Surrogate-model predictions

ML-r2SCAN+rVV10 run on Ni(111)/SrSb2O6(11-20) junction, fit 2 finished: interface dipole = -0.13 eV
ML-DFT-r2SCAN run on Mn2Cu2Cd in I4/mmm, no. 139 finished: saturation magnetization = 0.006 T
ML-DFT-r2SCAN run on CuMgMo2N2 in P-3m1, no. 164 finished: visible light transmittance of a 10 nm film = 26.1 %
ML-DFT-r2SCAN run on BaAg3Au in I4mm, no. 107 finished: R at λ = 450 nm = 59.4 %
ML-r2SCAN+rVV10 run on AgAsSeS2 in P2_1/m, no. 11 finished: estimated hydrostatic deformation potential of the lowest direct gap (dE/d ln V) = 0.93 eV
ML-DFT-r2SCAN run on CaZnO2 in R-3m finished: total magnetic moment per atom = 0.000 Bohr magnetons per atom
ML-r2SCAN+rVV10 and r2SCAN run on BiAl3As4 in P-43m, no. 215 finished: largest squared electromechanical coupling factor for thickness-shear vibration = 0.3 %
ML-DFT-r2SCAN run on La3Sc5O12 in Ia-3d, no. 230 finished: volume = 14.3 A^3/atom
ML-r2SCAN with HSE06 band edges run on SiGeO4 in Pbam, N on Si's site, in the growth that favours it most (remark: further charges may be stable) finished: E_f(q = +2, E_F = E_VBM) = 4.93 eV
ML-r2SCAN with HSE06 band edges run on IrGa/β-Ga2O3(-201) stack (remark: this method failed a lab check) finished: p-SBH = 3.79 eV
ML-DFT-r2SCAN run on La2Co3Ge in Fm-3, no. 202 finished: g(E_F) = 0.632 per eV per atom
ML-r2SCAN shifted to the HSE06 gap+SOC run on AgSrMo2O8 in I-4m2, no. 119 finished: direct optical absorption onset E_onset at 1 μm⁻¹ = 1.78 eV